Estimated by a model fitted to DFT

ZrO2, diffusing Ag interstitials, q = 0, tetragonal; ML-r2SCAN; migration enthalpy: 1.33 eV
HfO2 [Pca21], interstitially diffusing As carrying total charge +1, polar orthorhombic; ML-r2SCAN; energy barrier for diffusion (excluding formation): 1.35 eV
4H-SiC, Y_Si with a neighbouring V_Si [+3]; ML-estimated r2SCAN; migration enthalpy: 4.75 eV
Y3Al5O12 [Ia-3d], migration of interstitial Mo, garnet, charge +3; surrogate r2SCAN; diffusion barrier: 1.45 eV